A fitted model's guesses for materials that may not exist (not simulated directly):

| compound | symmetry | case | theory | result |
|---|---|---|---|---|
| B3Lu5O12 | Ia-3d | migration of the B vacancy, ion charge: 3, path: the easiest | ML-HSE06 on a learned potential's paths | migration barrier 2.27 eV |
| Zn7La10 | C2/m | (151) face | ML-LDA | surface energy 1.00 J/m2 |